Values estimated by a neural network for possibly hypothetical materials:

At the ML-r2SCAN+rVV10 level, the tetragonal Ag₄SiO₄(110)/hexagonal GdInO₃(112̄0) interface (remark: this method failed a lab check) shows a work of separation of 1.29 J/m².

At the ML-r2SCAN+rVV10 level, a bilayer of SiI (remark: this method failed a lab check) shows a work of separation of 0.207 J/m².